Surrogate-model predictions for possibly hypothetical materials (not first-principles results)

1. AlOF in P212121: ML-r2SCAN+rVV10 shifted to the HSE06 gap Abbe no. 97
2. Ba3AlAg5Pt3S10 in Ama2: ML-hybrid DFT (HSE06) predicted lowest direct energy gap with spin–orbit effects 1.82 eV
3. Sc3TaTiV10 in P4/mmm: ML-DFT (r2SCAN) ρλ 18.4 ×10⁻¹⁶ Ω m²
4. amorphous SiSbTeS (atomic ratio Si:Sb:Te:S = 6:53:28:13): ML-r2SCAN+rVV10 (remark: a learned potential made the glass) average atomic coordination 2.7